Machine-learning estimates for possibly hypothetical materials (not calculations):

Crystal  Method  Remark  Reversible work per unit area to separate the interface into two free surfaces [J/m^2]
ruthenium diboride-type OsB2(110)/Sn(100) interface  ML-r2SCAN+rVV10  this method failed a lab check  1.81